Rough figures, taken from calculations and perturbed at random

Formula	Space group	Case	Method	Remark	Result
rhombohedral lanthanum aluminate	R3̄c, no. 167	Vac_O–Sr_La pair	approximate HSE	-	(+/0) CTL above the VBM 3.96 eV
wurtzite GaN	P63mc	Cd on Ga's site next to Li on Ga's site	approximate HSE	-	binding energy of the complex (EF at midgap, energy released on pairing) -0.29 eV
AlN (aluminum nitride)	-	Ti_Al–S_N pair	approximate HSE	-	(2+/+) CTL above the VBM 2.18 eV
m-hafnium oxide	-	Fᵢ–S_O pair	approximate HSE	S_O–F_i can rearrange into a lower defect; the host may rearrange around F_i(0); F_i can rearrange into a lower defect	binding energy of the complex (neutral pair from neutral constituents, energy released on pairing) 1.12 eV